Predictions of a model fitted to DFT for materials that may not exist (not simulated directly):

## CaGe2O5 (P-1), lithium-for-calcium substitution
ML-HSE results
remark: further charges may be stable
(0/-) level relative to the valence band maximum: 0.96 eV